| compound | space group | functional | result |
|---|---|---|---|
| Ga4O9Pb3 | Cmm2 | an ML model of a calculation of effective masses (r2SCAN on HSE06's structure, without spin-orbit coupling) | ⟨mh*⟩ 3.4 m_e |
| CdGa3KSe6 | C2/c | ML-r2SCAN+rVV10 | mh* 1.16 m_e |
| BaTa2Se6 | C2/m | ML-r2SCAN+rVV10 | mh* 0.67 m_e |
| CaF6Sn | Fm-3m | ML-r2SCAN meta-GGA | mh* 6.4 m_e |
| B6BrKNa2O10 | P-1 | ML-r2SCAN meta-GGA | mh* 10.6 m_e |
| RbNa2NbO4 | I-42m | ML-r2SCAN meta-GGA | mh* 7.1 m_e |
| SeSr | C2 | ML-r2SCAN+rVV10 | mh* 0.84 m_e |
| LuZn8Co15S32 | R3m | ML-r2SCAN meta-GGA | mh* 4.7 m_e |
| CaMn3V2Cd2Pd4O21 | R3 | ML-r2SCAN+U | mh* 7.0 m_e |
| ClSSb | Pnma | ML-r2SCAN+rVV10 | mh* 1.20 m_e |
| Cs2LiIrCl6 | Fm-3m | ML-r2SCAN+rVV10 | mh* 3.3 m_e |
| Ag2Br8Pa | C2/m | ML-r2SCAN+rVV10 | mh* 4.6 m_e |